- CdTe/InP0.1875Sb0.8125 on GaSb(001): ML-HSE06+SOC (remark: this method failed a lab check) electron barrier from the first layer into the second -0.49 eV